Estimated by a model fitted to DFT

Crystal; System; Method; Remark; Transition level above valence band (-1/-3) [eV]
baddeleyite (ZrO2); boron substituting for zirconium complexed with barium substituting for zirconium; ML-estimated HSE06; shallow levels aren't counted; 2.25